Approximate values from a learned model for possibly hypothetical materials (not simulated directly):

| Crystal | Symmetry | Functional | Constringence |
|---|---|---|---|
| YbClF6 | R-3, rhombohedral | ML-r2SCAN+U shifted to the HSE06 gap | 46.2 |
| BaGaP2W3O15 | C2/c | ML-r2SCAN+U shifted to the HSE06 gap | 13.9 |
| NaCsGeF6 | P312, trigonal | ML-r2SCAN shifted to the HSE06 gap | 99 |
| Bi3Tl2RbF12 | R-3m, rhombohedral | ML-r2SCAN shifted to the HSE06 gap | 33.8 |
| Sc2Ra3O5F2 | P2_1, monoclinic | ML-r2SCAN shifted to the HSE06 gap | 42.7 |
| NbYO4 | P2/c, monoclinic | ML-r2SCAN shifted to the HSE06 gap | 33.9 |
| BiScO2Br2 | P4mm, tetragonal | ML-r2SCAN+rVV10 shifted to the HSE06 gap | 19.2 |
| ScY3Li4S8 | R-3m, rhombohedral | ML-r2SCAN shifted to the HSE06 gap | 14.2 |
| Ge3H5Br7O5 | P2_1, monoclinic | ML-r2SCAN+rVV10 shifted to the HSE06 gap | 28.9 |
| TiCrSb3PdBr2O9 | P-1 | ML-r2SCAN+U+rVV10 shifted to the HSE06 gap | 12.4 |
| GdSiBO5 | P2_1/c, monoclinic | ML-r2SCAN shifted to the HSE06 gap | 87 |
| Al2LaBO6 | C2/c, monoclinic | ML-r2SCAN shifted to the HSE06 gap | 59.7 |
| MgSeO4 | Cmcm, orthorhombic | ML-r2SCAN shifted to the HSE06 gap | 56.0 |
| VRb2OF5 | I4mm, tetragonal | ML-r2SCAN shifted to the HSE06 gap | 43.4 |
| CsRbTl2Cl4 | P2/m | ML-r2SCAN+rVV10 shifted to the HSE06 gap | 27.4 |
| NiAgPO4 | Pnma, orthorhombic | ML-r2SCAN+U shifted to the HSE06 gap | 42.5 |
| Ca2NO6H3 | P-62m, hexagonal | ML-r2SCAN shifted to the HSE06 gap | 46.8 |
| Ba2IrO3Cl | P4/nmm | ML-r2SCAN shifted to the HSE06 gap | 13.8 |
| TaLuO4 | I4_1/a, tetragonal | ML-r2SCAN shifted to the HSE06 gap | 45.5 |
| CdHgRb2F6 | R3, rhombohedral | ML-r2SCAN shifted to the HSE06 gap | 45.4 |
| CsSnHAsO4F | Pnma, orthorhombic | ML-r2SCAN+rVV10 shifted to the HSE06 gap | 33.5 |
| NaYbP2O7 | P21/c | ML-r2SCAN+U shifted to the HSE06 gap | 93 |
| SmTa3O9 | P21/m | ML-r2SCAN shifted to the HSE06 gap | 32.0 |
| TlAg2SbCl6 | R3, rhombohedral | ML-r2SCAN+rVV10 shifted to the HSE06 gap | 16.5 |
| Ho2Y3PrP6O24 | I-4m2, tetragonal | ML-r2SCAN shifted to the HSE06 gap | 69 |
| H27C19N9O7 | P4/mmm, tetragonal | ML-r2SCAN+rVV10 shifted to the HSE06 gap | 26.2 |
| Ga8Si8Sn7CO44 | P1, triclinic | ML-r2SCAN shifted to the HSE06 gap | 51.8 |
| TlZnRhF6 | Imma | ML-r2SCAN shifted to the HSE06 gap | 26.6 |
| C20H22Cl2CuF2O2 | P-1, triclinic | ML-r2SCAN+rVV10 shifted to the HSE06 gap | 23.7 |
| Ga2Sr3S6 | R3, rhombohedral | ML-r2SCAN shifted to the HSE06 gap | 19.2 |
| Th2SrB2O8 | R-3m, rhombohedral | ML-r2SCAN+rVV10 shifted to the HSE06 gap | 51.5 |
| Ti2Lu2O7 | Fd-3m, cubic | ML-r2SCAN shifted to the HSE06 gap | 25.6 |